Predictions of a model fitted to DFT for real and hypothetical materials (not first-principles results)

[ML-r²SCAN] Be6Fe20Mn3 in P31m: shear modulus = 71 GPa
[ML-r²SCAN+rVV10] cubic GaN(110) with a cubic NbN(100) overlayer (remark: this method failed a lab check): work of separation = 1.90 J/m²
[ML-r²SCAN+rVV10] non-crystalline Zn0.48Ga0.34Mg0.18O1.17 (remark: a learned potential made the glass): Young's modulus = 99 GPa
[ML-r²SCAN] Dy3Te4O12F in P2_1, (001) surface: surface energy = 0.56 J/m²